| Formula | Symmetry | System | Theory | Remark | Result |
|---|---|---|---|---|---|
| MgCdZn2Se4 | I-42m | - | ML-DD-r2SCANH with spin-orbit coupling | - | predicted band gap E_g 2.86 eV |
| tetragonal BeZnMg2Te4 | #82 | at 300 K | ML-r2SCAN+rVV10 | - | lattice thermal conductivity κ_l in the absence of isotopic disorder 12.2 W/mK |
| tetragonal Hg5In2Sc2S13 | #111 | - | ML-r2SCAN+rVV10 | - | incompressibility 41.0 GPa |
| rhombohedral Sr3Te2WO12 | #166 | - | ML-HSE06 with spin-orbit coupling where it matters, over all directions | - | average electron effective mass 0.93 m_0 |
| orthorhombic AgLa3O6 | #36 | - | ML-r²SCAN | - | formation energy -2.81 eV/atom |
| Si0.52B0.39Zn0.09O1.715 glass | - | - | ML-r2SCAN+rVV10 | a learned potential made the glass | formation energy relative to the pure elements -2.71 eV/atom |
| Al0.43Si0.31Ta0.26O1.915 glass | - | - | ML-r²SCAN | a learned potential made the glass | energy of formation (E_form) -2.99 eV/atom |
| monolayer Bi2Te3 contacted by Sn(100) | - | - | ML-r2SCAN+rVV10 | - | work of separation without relaxation 0.40 J m⁻² |
| orthorhombic ScGdC2 | #38 | - | ML-r²SCAN | - | Drude plasma frequency 2.75 eV |
| tetragonal NbRu(101) on a trigonal Ge2Sb2Te5(0001) substrate | - | - | ML-r2SCAN+rVV10 | this method failed a lab check | W_sep 1.85 J m⁻² |
| monoclinic NpNaRb2S4 | #10 | - | ML-r²SCAN | - | direction-averaged coefficient of linear thermal expansion (CLTE) at 300 K 23.7 10⁻⁶/K |
| (10-14) rhombohedral VUC2 surface | #166 | - | ML-r²SCAN | - | NH3 adsorption energy (r2SCAN) -0.81 eV |
| LaGaO3(010) covered by Rh(001) | - | - | ML-r2SCAN+rVV10 with HSE06 band edges | - | n-SBH 3.01 eV |
| Ba4YbZn2Cu2 | Cmcm | - | ML-r²SCAN | - | Drude plasma frequency 1.99 eV |
| cubic Pa3Rb2Fr5Te11 | #221 | temperature: 300 | ML-r²SCAN | - | r2SCAN-BTE orientationally averaged lattice thermal conductivity at 300 K in the isotopically pure limit 0.49 W/mK |
| rhombohedral Co5Fe2Ge2N3 | #166 | - | ML-r²SCAN | - | shear modulus μ 89 GPa |